Surrogate-model predictions for real and hypothetical materials (not calculations).

* MgPdBi₂ (Pmn2₁, #31): ML-DFT (r2SCAN) (remark: without LO-TO splitting) highest optical phonon frequency at Γ 212 1/cm
* Ba0.5Sr0.5HfO3/KTa0.75Nb0.25O3 on K0.5Ag0.5Nb0.75Sb0.25O3(001): an ML model of a dielectric-dependent hybrid + SOC (remark: this method failed a lab check) E_c(KTa₀.₇₅Nb₀.₂₅O₃) - E_c(Ba₀.₅Sr₀.₅HfO₃) -2.27 eV
* Fe4Pd7Ga (Pmmm): ML-DFT (r2SCAN) room-temperature resistivity 9.8 uOhm cm
* La₂AgScSn₂ (P6̄m2, #187): ML-DFT (r2SCAN) predicted bandgap energy 0.00 eV
* Tl3GdBr6 (C2), (110) surface: ML-DFT (r2SCAN) ionization energy 6.51 eV
* HfO₁.₇₁N₀.₁₉/gallium nitride gate stack: ML-r2SCAN with hybrid band edges (remark: a learned potential made the glass; this method failed a lab check) E_c(Hf₁O₁.₇₁N₀.₁₉) - E_c(GaN) 1.59 eV
* aluminum carbide (0001) on a Ba₂NF(101̄4) substrate: ML-r2SCAN+rVV10 with HSE06 band edges E_v(Al₄C₃) - E_v(Ba₂NF) 0.24 eV
* antimony/c-BN(001): ML-r2SCAN with HSE06 band edges (remark: this method failed a lab check) n-type Schottky barrier height 3.11 eV
* VFeSb₆O₁₄ (P2₁, #4): ML-hybrid DFT (HSE06) ε_∞ 4.62
* Sr₃Sc₆Rh₂PbS₁₆ (C2/c, #15): ML-r2SCAN+rVV10 enthalpy of formation -1.88 eV atom⁻¹
* SrSn₀.₂₅Ti₀.₇₅O₃–strontium stannate heterointerface (substrate: Sr₀.₅Pb₀.₅TiO₃(001)): an ML model of a dielectric-dependent hybrid + SOC (remark: this method failed a lab check) E_v(SrSn₀.₂₅Ti₀.₇₅O₃) - E_v(SrSnO₃) 0.76 eV
* Pa₂TeO₈ (P1̄, #2): ML-DFT (r2SCAN) CBM effective mass 2.9 mₑ
* amorphous Ta0.7La0.3O2.2 on 4H-SiC: ML-r2SCAN with hybrid band edges (remark: a learned potential made the glass; this method failed a lab check) E_c(Ta₀.₇La₀.₃O₂.₂) - E_c(4H-SiC) 0.39 eV
* amorphous Ga9Si8S83: an ML model of a learned potential mass density ρ_m 2.09 g/cm^3
* Sn (R3̄m, #166), Hf as a dilute alloying solute: ML-r2SCAN+rVV10 solution enthalpy referenced to the pure solute element 1.47 eV
* MgMoN₂(0001) with a copper diselenide (010) overlayer: ML-r2SCAN+rVV10 (remark: this method failed a lab check) work of separation 1.75 J/m²